Q: What does ML-DFT (r2SCAN) give for hexagonal FHoO$_3$Si (#190) (at T = 300 K)?
A: The k$_L$ (no isotope scattering) is 3.5 W/mK.

Q: What does ML-DFT (r2SCAN) give for tetragonal AlFO$_3$Ra$_2$ (#129)?
A: The lattice contribution to the thermal conductivity at 300 K (directional average, single isotope per element, r2SCAN + BTE) is 4.0 W/mK.